Properties predicted by machine learning (not first-principles results)

When tetragonal KNaEuNbO5 in P4/nmm, no. 129 is calculated with ML-r2SCAN shifted to the HSE06 gap, the ideal solar cell efficiency for a 0.5 μm thick absorber with direct absorption only is 1 %.